These calculated values have been blurred a little, so none is exact

- quartz (silicon dioxide) (#154), complex of a Ge substitutional on Si and a Sn substitutional on Si: approximate HSE (remark: the host may rearrange around Ge_Si–Sn_Si(-2); a lower state of Ge_Si–Sn_Si(-2) may be missing) transition level below conduction band (-1/-2) 1.39 eV